Estimates, from a fitted model

# ML-estimated mean atomic volume [Å³]; ML-estimated thermal conductivity [W m⁻¹ K⁻¹]; ML-estimated formation energy [eV per atom]
K3Sr2La4Sc3Se14: 28.2 1.09 -2.05
hexagonal Yb6BP2 (P-62m, #189): 24.5 1.47 -0.82
Al15Te22: 32.0 1.94 -0.70
RbMnH4I3O2: 22.2 0.77 -1.10
Sc4P4H12N2O19: 10.43 1.85 -2.16
RbSn6Br4O2: 29.6 0.62 -1.00
TeH2In6Br2N2: 22.6 1.28 -0.37
Tl5CrCl8: 29.1 0.347 -1.18